These calculated values have been blurred a little, so none is exact.

Within approximate HSE06, the E_bind (> 0 is attractive) for neutral pair from neutral constituents for a complex of Ga replacing Al and interstitial H in α-Al2O3 (R-3c) comes to 0.36 eV.
Note on F on O's site next to F on O's site in alpha-SnO (P4/nmm): E_bind (> 0 is attractive) for neutral pair from neutral constituents with approximate HSE06 is about -0.4 eV.
The short answer is that the approximate HSE06 E_bind (> 0 is attractive) for neutral pair from neutral constituents for a complex of La replacing Hf and an O monovacancy in HfSiO4 (I41/amd) is about 3.58 eV.
Approximate HSE06 E_bind (> 0 is attractive) for neutral pair from neutral constituents for a complex of Cl replacing C and interstitial H in 4H-SiC (P63mc): about 2.86 eV.
The approximate HSE06 number for the E_bind (> 0 is attractive) for neutral pair from neutral constituents of a complex of C at a substitutional site and Ga at a substitutional site in diamond cubic Si is about 0.71 eV.
For a system consisting of a complex of Cl replacing O and Ti replacing Ga in monoclinic Ga2O3, the approximate HSE06 E_bind (> 0 is attractive) for neutral pair from neutral constituents is about 0.20 eV.
Checked the approximate HSE06 E_bind (> 0 is attractive) for neutral pair from neutral constituents for Zn on Si's site next to interstitial Si in diamond cubic Si (Fd-3m) (remark: Zn_Si–Si_i(0) has rearranged away from the named sites) and got 3.97 eV.
The approximate HSE06 value of the E_bind (> 0 is attractive) for neutral pair from neutral constituents for a complex of C replacing P and O replacing P in zinc-blende InP is about 1.15 eV.
